Output of a DFT surrogate for possibly hypothetical materials (not calculations).

| formula | symmetry | system | method | remark | result |
|---|---|---|---|---|---|
| LaInO₃ (lanthanum indate) | Pnma, no. 62 | hydrogen interstitial, in the growth that favours it most | ML-r2SCAN with HSE06 band edges | further charges may be stable | formation energy with Fermi level in mid gap 0.7 eV |
| SrI2·6H2O | P321 | O vacancy, in the growth that favours it most | ML-r2SCAN with HSE06 band edges | further charges may be stable | formation energy with Fermi level in mid gap 1.5 eV |
| CoGaLa₃S₇ | P6₃, no. 173 | chromium replacing gallium | an ML model of the study of a defect (r2SCAN+rVV10, against HSE06's band edges) | further charges may be stable | defect's formation energy in mid-gap, under the growth that favours it 0.5 eV |
| CsKY2Ge2Se6 | P-1 | Cr on Ge's site, in the growth that favours it most | ML-r2SCAN+rVV10 with HSE06 band edges | further charges may be stable | formation energy with Fermi level in mid gap 1.1 eV |
| Cd₃Mg₂S₄Se | I-4m2, no. 119 | copper replacing magnesium | an ML model of the study of a defect (r2SCAN+rVV10, against HSE06's band edges, with one trapped carrier's self-interaction removed) | further charges may be stable | defect's formation energy in mid-gap, under the growth that favours it 0.5 eV |
| LaBW3O12 | Pbcn | Sc on W's site | an ML model of the study of a defect (r2SCAN, against HSE06's band edges) | further charges may be stable | defect's formation energy in mid-gap, under the growth that favours it 5.0 eV |
| Ba7MgSbAs5 | R3 | Ba vacancy, in the growth that favours it most | ML-r2SCAN+rVV10 with HSE06 band edges | further charges may be stable | formation energy with Fermi level in mid gap 2.1 eV |
| Y₂O₃ (yttrium(III) oxide) | C2/m, no. 12 | iron replacing yttrium, in the growth that favours it most | ML-r2SCAN with HSE06 band edges | further charges may be stable | formation energy with Fermi level in mid gap 1.2 eV |
| Ag₂BGaS₄ | I-4, no. 82 | gallium antisite on the silver site, in the growth that favours it most | ML-r2SCAN+rVV10 with HSE06 band edges | further charges may be stable | formation energy with Fermi level in mid gap 2.3 eV |
| Ba₇Ga₇NbNd₇O₃₂Sc | P-1, no. 2 | native barium interstitial, in the growth that favours it most | ML-r2SCAN with HSE06 band edges | further charges may be stable | formation energy with Fermi level in mid gap 6.4 eV |
| BLiRaS₃ | P2₁/c, no. 14 | vacancy on the sulfur sublattice, in the growth that favours it most | ML-r2SCAN with HSE06 band edges | further charges may be stable | formation energy with Fermi level in mid gap 2.6 eV |
| PtSi₆₄ | R-3m, no. 166 | hydrogen interstitial | an ML model of the study of a defect (r2SCAN, against HSE06's band edges) | further charges may be stable | defect's formation energy in mid-gap, under the growth that favours it 1.5 eV |
| MgZnSe2 | Pmn21 | interstitial Li, in the growth that favours it most | ML-r2SCAN+rVV10 with HSE06 band edges | further charges may be stable | formation energy with Fermi level in mid gap 0.1 eV |
| Hf₂Pb₂S₇Sr | Cmc2₁, no. 36 | zinc interstitial | an ML model of the study of a defect (r2SCAN+rVV10, against HSE06's band edges) | further charges may be stable | defect's formation energy in mid-gap, under the growth that favours it 0.5 eV |
| AlCuSe₄Zn₂ | I-42m, no. 121 | nitrogen replacing selenium, in the growth that favours it most | ML-r2SCAN with HSE06 band edges | further charges may be stable | formation energy with Fermi level in mid gap 2.3 eV |
| Na5Pr4Si4O16F | I-4 | Al on Si's site, in the growth that favours it most | ML-r2SCAN with HSE06 band edges | further charges may be stable | formation energy with Fermi level in mid gap 0.1 eV |
| Al₂BiP | I-42d, no. 122 | silicon replacing aluminum | an ML model of the study of a defect (r2SCAN+rVV10, against HSE06's band edges) | further charges may be stable | defect's formation energy in mid-gap, under the growth that favours it 0.9 eV |
| In₄C₃PH₁₁F₁₂ | C2, no. 5 | indium antisite on the fluorine site, in the growth that favours it most | ML-r2SCAN with HSE06 band edges | further charges may be stable | formation energy with Fermi level in mid gap 2.4 eV |
| B (boron) | R-3m, no. 166 | oxygen interstitial, in the growth that favours it most | ML-r2SCAN with HSE06 band edges | further charges may be stable | formation energy with Fermi level in mid gap 2.8 eV |
| AgGaMg₂Se₄ | I-42m, no. 121 | silicon replacing gallium | an ML model of the study of a defect (r2SCAN+rVV10, against HSE06's band edges) | further charges may be stable | defect's formation energy in mid-gap, under the growth that favours it 0.5 eV |
| CdSe (cadmium selenide) | P3₂21, no. 154 | gadolinium replacing cadmium, in the growth that favours it most | ML-r2SCAN+rVV10 with HSE06 band edges | further charges may be stable | formation energy with Fermi level in mid gap 0.1 eV |
| AgAlSSe | Pna2₁, no. 33 | silicon replacing aluminum | an ML model of the study of a defect (r2SCAN+rVV10, against HSE06's band edges, with one trapped carrier's self-interaction removed) | further charges may be stable | defect's formation energy in mid-gap, under the growth that favours it 0.6 eV |
| ZnGeO₃ (zinc metagermanate) | R3c, no. 161 | iodine replacing oxygen, in the growth that favours it most | ML-r2SCAN with HSE06 band edges | further charges may be stable | formation energy with Fermi level in mid gap 4.3 eV |
| Mg₂O₈Si₃ | C2/m, no. 12 | native silicon interstitial, in the growth that favours it most | ML-r2SCAN with HSE06 band edges | further charges may be stable | formation energy with Fermi level in mid gap 5.5 eV |